the SiC(11−20) (4H type)–Na(110) interface was studied in ML-r²SCAN+rVV10 (remark: this method failed a lab check), where its reversible work per unit area to separate the interface into two free surfaces equals 1.3 J m-2. Within ML-r2SCAN, the LaMg3Ni2 (100) surface in #12 is found to have an E_surf of 0.9 J m-2.